Estimates, from a fitted model

# ML-estimated volume per atom [Å³/atom]; ML-estimated Debye temperature θ_D [K]
HfZnCu₄, 13.5 331
FeCuF₅, 12.3 367
RbEuBr₃, 38 141
RbLaMgO₃, 16.2 367
ordered NaSr₀.₅Ba₀.₅PO₄, 13.3 427
Zr5CuSb3 [P63/mcm], 21 325
K3Mo5AsO19, 15.1 300
CuGaP2Se6, 23 185
LuCu₄Mo, 14.6 282
SiTe₄Zr, 30 183
BaSrSn, 41 174
Ba3Cu5Lu2O11, 13.5 365
NaNi₀.₉Cu₀.₁P₃O₉, 12.4 457
La₃MnInS₇, 23 265
monoclinic LiV₂H₇Ti₂O₆ [C2/c], 8.5 553
ErCoMg, 20 245